Estimated by a model fitted to DFT

Within ML-HSE, B on C's site next to K on Si's site in 4H-SiC [P63mc] (remark: shallow levels aren't counted) is found to have a charge-state transition level (0/1−) referenced to the VBM of 1.33 eV.